Machine-learning estimates, not calculations

## film of P6_3/mmc Dy(10-11) on P4_2/mnm MoO2(100)
surrogate r2SCAN+rVV10 results
W_sep: 4.14 J/m2

## film of I4/mmm Mn2Au(001) on Pm-3m HfRu(111)
surrogate r2SCAN+rVV10 results
W_sep: 4.03 J/m2

## film of P6_3/mmc TiSe(10-10) on Fm-3m TiN(100)
surrogate r2SCAN+rVV10 results
W_sep: 0.7 J/m2

## film of P6_3/mmc LaSeF(10-10) on P-3m1 CaMg2N2(0001)
surrogate r2SCAN+rVV10 results
W_sep: 0.45 J/m2